Properties predicted by machine learning for real and hypothetical materials

With ML-r2SCAN+rVV10, we obtain for CaSO4 (100) on a La2O2Te (103) substrate (remark: this method failed a lab check) a work of interfacial separation of 0.7 J m-2.
With ML-HSE06, we obtain for a Ca vacancy in CaMgO5Rh2 [P2_1/m] (remark: further charges may be stable) an ε(+1/0) − Ev of 0.2 eV.
With ML-r2SCAN, we obtain for AgCd2GaO4 [Pmn2_1] an orientation-averaged linear expansion coefficient α(300 K) of 4 ppm/K.
Calculations on a neutral Ge vacancy in germanium oxide (GeO2) [Pbcn] (Ge-rich) with ML-r2SCAN yield an energy of formation of 11.6 eV.